{"formula": "interface of InAsP (P fraction 0.4375) with InAlSb (In fraction 0.1875), (001) orientation, at the in-plane lattice constant of InAs", "xc": "ML-HSE06 + SOC", "remark": "this method failed a lab check", "valence band offset ΔEv (positive if lower in In0.1875Al0.8125Sb) [eV]": -0.49}
{"formula": "interface of InGaAs (In fraction 0.6875) with In0.875Al0.125As0.3125P0.6875, (001) orientation, at the in-plane lattice constant of InP", "xc": "ML-HSE06 + SOC", "remark": "this method failed a lab check", "valence band offset ΔEv (positive if lower in In0.875Al0.125As0.3125P0.6875) [eV]": 0.38}
{"formula": "InAs0.0625P0.9375/In0.3125Al0.1875Ga0.5As0.5625P0.4375 on In0.6Ga0.4As(001)", "xc": "ML-HSE06 + SOC", "remark": "this method failed a lab check", "valence band offset ΔEv (positive if lower in In0.3125Al0.1875Ga0.5As0.5625P0.4375) [eV]": -0.29}
{"formula": "interface of SiGe (Ge fraction 0.34375) with Ge, (110) orientation, at the in-plane lattice constant of GaAs", "xc": "ML-HSE06 + SOC", "remark": "this method failed a lab check", "valence band offset ΔEv (positive if lower in Ge) [eV]": -0.41}
{"formula": "interface of SiGe (Ge fraction 0.625) with AlAsSb (Sb fraction 0.1875), (001) orientation, at the in-plane lattice constant of Si", "xc": "ML-HSE06 + SOC", "remark": "this method failed a lab check", "valence band offset ΔEv (positive if lower in AlAs0.8125Sb0.1875) [eV]": 0.42}
{"formula": "interface of ZnCdSe (Zn fraction 0.375) with GaAsSb (Sb fraction 0.5), (001) orientation, at the in-plane lattice constant of InP", "xc": "ML-HSE06 + SOC", "remark": "this method failed a lab check", "valence band offset ΔEv (positive if lower in GaAs0.5Sb0.5) [eV]": -1.21}
{"formula": "interface of ZnTe with InAsSb (Sb fraction 0.5), (001) orientation, at the in-plane lattice constant of InAs", "xc": "ML-HSE06 + SOC", "remark": "this method failed a lab check", "valence band offset ΔEv (positive if lower in InAs0.5Sb0.5) [eV]": -0.59}
{"formula": "interface of GaAsP (P fraction 0.0625) with In0.5Al0.1875Ga0.3125P, (001) orientation, at the in-plane lattice constant of GaAs", "xc": "ML-HSE06 + SOC", "remark": "this method failed a lab check", "valence band offset ΔEv (positive if lower in In0.5Al0.1875Ga0.3125P) [eV]": 0.56}